Machine-learning estimates, not calculations

Ti₈C₅ (011̄2) on LaPd₃ (100) by ML-r2SCAN+rVV10 -> work per unit area to separate the interface into two free surfaces 3.97 J/m^2